Properties predicted by machine learning for possibly hypothetical materials (not first-principles results):

When amorphous 41.2La2O3–30.9SrO–22.1HfO2–5.9Ta2O5 (mol%) is calculated with ML-r2SCAN+rVV10 (remark: a learned potential made the glass), the ΔEf is -3.58 eV per atom.

We ran an ML model of a dielectric-dependent hybrid + spin-orbit coupling on the SrSn0.25Ti0.75O3/BaTi0.5Ge0.5O3 interface on a (001) SrTiO3 substrate (remark: this method failed a lab check) and found that its VBM of SrSn0.25Ti0.75O3 relative to BaTi0.5Ge0.5O3 is -0.17 eV.

We ran an ML model of a dielectric-dependent hybrid + spin-orbit coupling on K0.5Na0.5Nb0.5Sb0.5O3/LaAl0.5Sc0.5O3 on CaZrO3(001) (remark: this method failed a lab check) and found that its VBM of K0.5Na0.5Nb0.5Sb0.5O3 relative to LaAl0.5Sc0.5O3 is -0.28 eV.

When the ScAgP2Se6 homobilayer is calculated with ML-r2SCAN+rVV10 (remark: this method failed a lab check), the work of adhesion (Wad) is 0.253 J m-2.

When Cd on Ga's site in InGa2As3 in Cc is calculated with an ML model of the study of a defect (r2SCAN+rVV10, against HSE06's band edges) (remark: further charges may be stable), the ΔEf of the defect at midgap under optimal growth conditions for its formation is 0.35 eV.

We ran ML-r2SCAN on tetragonal V8AgSn in I4/mmm and found that its ωp is 2.32 eV.

When monolayer TiS3 supported on TaN(110) is calculated with ML-r2SCAN+rVV10 with HSE06 band edges (remark: this method failed a lab check), the n-type Schottky barrier height is -0.03 eV.

We ran ML-r2SCAN+rVV10 on Ca3MgMn4Se8 in P-1 (remark: without LO-TO splitting) and found that its highest optical phonon frequency at Γ is 248 cm-1.

We ran ML-r2SCAN on hexagonal Sc3RhIn2Al3 in P-62m and found that its predicted band gap is 0.00 eV.

We ran ML-r2SCAN on amorphous SiO2/HfO2 with a dipole layer of Tb oxide (10.9×10¹⁴ cations/cm²) (remark: a learned potential made the glass; this method failed a lab check; the HfO2 is largely crystalline) and found that its Vt shift is -0.410 V.

When the SiO2(110) (I-42d)/TaVO5(100) (Pnma) heterojunction is calculated with ML-r2SCAN+rVV10 with HSE06 band edges, the VBM of SiO2 relative to TaVO5 is -0.98 eV.

When TaTi3O8 in C2 is calculated with ML-r2SCAN+U, the G-modulus is 79 GPa.

We ran an ML model of a learned potential on amorphous Sb28Se55Te17 and found that its ρ is 5.29 g cm⁻³.

When Ba2NF in R3m is calculated with ML-HSE06, the predicted band gap is 2.12 eV.

When SrSi3Pd4O14 in Pmma is calculated with ML-r2SCAN (remark: without LO-TO splitting), the highest optical phonon frequency at Γ is 978 cm-1.

We ran ML-r2SCAN on the TcTi–amorphous ZrO2 interface (remark: a learned potential made the glass) and found that its unrelaxed interfacial separation energy per unit area is 3.64 J m-2.

When orthorhombic Sr3Ga2P4 in Pnnm is calculated with ML-r2SCAN, the predicted band gap is 0.80 eV.

We ran ML-r2SCAN on triclinic SrLaZnRuO6(012) surface in P-1 and found that its ionization potential is 5.19 eV.

When Ba4Te2OS in P2/m is calculated with ML-HSE06, the predicted band gap is 2.29 eV.

When tetragonal CaIr2Zr9 in I41/amd is calculated with ML-r2SCAN, the predicted band gap is 0.00 eV.

When KNaPrTaO5 in P222 is calculated with ML-r2SCAN (remark: without LO-TO splitting), the highest optical phonon frequency at Γ is 808 cm-1.

We ran ML-r2SCAN on amorphous 48.6SiO2–15.6Al2O3–20.8ZrO2–15TiO2 (mol%) (remark: a learned potential made the glass) and found that its low-frequency dielectric constant is 8.5.

We ran ML-r2SCAN on trigonal InGaTeO6 in P-31c (temperature: 300 K) and found that its monoisotopic lattice thermal conductivity is 13.3 W/m-K.

When the F_Se defect in monoclinic Ag2CdSnSe2S2 in C2 (at the allowed chemical potentials that minimize its formation energy) is calculated with ML-r2SCAN with HSE06 band edges (remark: further charges may be stable), the midgap formation energy is 1.06 eV.

When amorphous 53.8Al2O3–23.1TiO2–23.1SiO2 (mol%) is calculated with ML-r2SCAN+rVV10 (remark: a learned potential made the glass), the ρ is 3.17 g cm⁻³.

When hexagonal Mg3Mn2Be3Si6H5N15 in P63/mmc is calculated with ML-r2SCAN+rVV10, the effective mass of electrons is 2.02 m_e.

When the (130) surface of Mo2ReFeB3 in Cmcm is calculated with ML-r2SCAN, the work function φ is 4.80 eV.

We ran ML-r2SCAN on orthorhombic Al4SiC4(100) surface in Pnma and found that its E_surf is 1.93 J m-2.

When Ag(111) on PbF2(111) (fluorite structure) is calculated with ML-r2SCAN+rVV10 with HSE06 band edges, the n-type Schottky barrier height is 2.25 eV.

When a film of Sn(100) on ZnTiO3(10−14) is calculated with ML-r2SCAN+rVV10 with HSE06 band edges, the n-type Schottky barrier height is 1.05 eV.

We ran ML-r2SCAN+U on rhombohedral Ni3TeO6 (nickel orthotellurate) in R-3 and found that its E_form is -1.26 eV per atom.

When the a-SiO2/a-HfO2 interface with Hg–Mo oxide interlayer (cation ratio 50:50) is calculated with ML-r2SCAN (remark: a learned potential made the glass; this method failed a lab check; the HfO2 is largely crystalline), the Vt shift is -0.660 V.